Estimated by a model fitted to DFT

- SiC (P6₃mc), interstitial vanadium diffusion, 4H, doubly positive: ML-estimated HSE06 migration barrier 3.15 eV
- monoclinic HfO2 (P21/c), nearest-neighbour configuration of Re occupying one Hf site and one Sn atom in place of a host Hf atom: estimated HSE06 (remark: shallow levels aren't counted) 0/-2 level, VBM-referenced 4.48 eV